Estimates for ideal, clean interfaces

According to estimated r2SCAN+rVV10, Mn5Si3-type Ti5Si3(10-10)/rhombohedral LaAlO3(11-20) (remark: this method failed a lab check: work of separation) has a work of interfacial separation of 2.42 J m-2.